Estimated by a model fitted to DFT

Q: What does estimated HSE06 give for a defect pair of aluminum-site boron and aluminum-site scandium in theta-Al2O3 (space group C2/m, no. 12)?
A: The binding energy (positive if they attract) (Fermi level at the valence band's top) is 0.28 eV.

Task: estimate the ML-estimated HSE06 result for a defect pair of hafnium-site potassium and cobalt in an interstitial position in baddeleyite-type HfO2 (remark: shallow levels aren't counted).
Answer: transition level above valence band (0/-1) 2.09 eV

Q: What does ML-predicted HSE06 give for a defect pair of gallium-site molybdenum and gallium-site molybdenum in β-Ga2O3?
A: The binding energy (positive if they attract) (Mo_Ga(0) + Mo_Ga(0) → Mo_Ga–Mo_Ga(0)) is 0.19 eV.

Task: estimate the ML-HSE06 result for Mo on B's site next to Zn on B's site in BN (space group F-43m) (remark: shallow levels aren't counted).
Answer: transition level above valence band (+1/0) 2.68 eV

Q: What does ML-estimated HSE06 give for interstitial Cu next to interstitial H in 4H-SiC (space group P63mc)?
A: The binding energy (positive if they attract) (Fermi level at mid-gap) is 0.79 eV.

Task: estimate the estimated HSE06 result for a defect pair of silicon-site scandium and copper in an interstitial position in alpha-quartz SiO2 (space group P3_221, no. 154).
Answer: binding energy (positive if they attract) (Sc_Si(-1) + Cu_i(-1) → Sc_Si–Cu_i(-2)) -0.11 eV

Task: estimate the ML-estimated HSE06 result for a defect pair of cobalt in an interstitial position and chromium in an interstitial position in cubic diamond (C).
Answer: binding energy (positive if they attract) (Co_i(0) + Cr_i(+1) → Co_i–Cr_i(+1)) 1.98 eV

Q: What does estimated HSE06 give for a defect pair of aluminum-site scandium and aluminum-site zirconium in AlN?
A: The binding energy (positive if they attract) (Fermi level at mid-gap) is 0.01 eV.

Q: What does ML-estimated HSE06 give for a defect pair of nitrogen-site sulfur and fluorine in an interstitial position in GaN?
A: The binding energy (positive if they attract) (between neutral defects) is 3.19 eV.

Task: estimate the estimated HSE06 result for a defect pair of aluminum-site niobium and lanthanum-site tantalum in rhombohedral AlLaO3.
Answer: binding energy (positive if they attract) (Nb_Al(0) + Ta_La(-1) → Nb_Al–Ta_La(-1)) 0.83 eV

Q: What does estimated HSE06 give for Pd on Si's site next to interstitial Li in diamond cubic Si (space group Fd-3m) (remark: shallow levels aren't counted)?
A: The transition level below conduction band (0/-1) is 0.22 eV.

Task: estimate the ML-estimated HSE06 result for a defect pair of hafnium-site lanthanum and lithium in an interstitial position in monoclinic ZrHfO4 (space group Pc, no. 7) (ordered alloy phase).
Answer: binding energy (positive if they attract) (between neutral defects) 4.79 eV